Surrogate-model predictions

Task: estimate the surrogate HSE06 result for Ca on Al's site next to Lu on Al's site in α-Al2O3 (R-3c) (remark: shallow levels aren't counted).
Answer: (+1/+2) charge transition level above the VBM 0.3 eV